Estimated by a model fitted to DFT

| Compound | Symmetry | Case | Functional | Migration barrier [eV] |
|---|---|---|---|---|
| zinc telluride (ZnTe) | F-43m | iodine hopping between interstitial positions, zinc-blende, triply positive | ML-HSE | 1.15 |
| As2GaIn | P-4m2 | aluminum hopping between interstitial positions, ordered zinc-blende, singly positive | ML-predicted r²SCAN | 0.93 |
| ZrO2 | P42/nmc | Mn migration by the interstitial mechanism, tetragonal, charge +3 | estimated r²SCAN | 2.07 |
| silicon (Si) | Fd-3m | germanium hopping between interstitial positions, diamond-cubic, doubly negative | ML-estimated HSE | 0.82 |
| Sc2O3 | Ia-3 | Co migration by the interstitial mechanism, bixbyite, charge 0 | estimated HSE | 0.86 |
| alumina (Al2O3) | R-3c | yttrium hopping between interstitial positions, corundum, triply positive | ML-predicted r²SCAN | 3.91 |
| aluminum arsenide (AlAs) | F-43m | vacancy-assisted diffusion of substitutional nickel on aluminum sites, zinc-blende, doubly negative | estimated HSE | 2.06 |
| tungsten diselenide (WSe2) | P63/mmc | copper hopping between interstitial positions, bulk 2H, singly positive | ML-predicted r²SCAN | 0.61 |
| yttrium oxyfluoride (YOF) | R-3m | sodium hopping between interstitial positions, rhombohedral, singly positive | ML-estimated r²SCAN | 1.91 |
| silicon carbide (SiC) | P63mc | titanium hopping between interstitial positions, 4H, net charge +4 | estimated HSE | 2.38 |
| LaAlO3 | R-3c | Cd migration by the interstitial mechanism, rhombohedral, charge +2 | ML-HSE | 1.09 |
| GaP | F-43m | Zr migration by the vacancy mechanism, zinc-blende, on Ga's site, paired with a vacancy of Ga, charge -2 | ML-predicted HSE | 2.2 |